GaN (space group F-43m), Cr on Ga's site by ML-r2SCAN with HSE06 band edges (remark: further charges may be stable) -> (0/1−) defect level above the top of the valence band 3.06 eV
(100)-oriented ordered Zr1.5Ti1.5Ge surface (space group P-4m2) by ML-r2SCAN -> surface energy 1.77 J/m²
Cs3Ga7Si6Sb4 (space group F-43m) by ML-r2SCAN+rVV10 (remark: without LO-TO splitting) -> highest optical phonon frequency at Γ 379 cm^-1
largely disordered Zn/a-Al2O3 by ML-r2SCAN (remark: a learned potential made the glass) -> unrelaxed work of separation 0.77 J/m²
Y2U2Te9 (space group Pmma) by ML-r2SCAN+rVV10 -> estimated bandgap energy 0.00 eV
YZrO3 (space group Pm-3m) by ML-r2SCAN -> ΔEf -3.24 eV per atom
(311)-oriented MgAg2Ga3 surface (space group Cmmm) by ML-r2SCAN -> electron work function 4.13 eV
KScS2 (space group R-3m) by ML-r2SCAN and r2SCAN+rVV10 -> static relative permittivity 12.4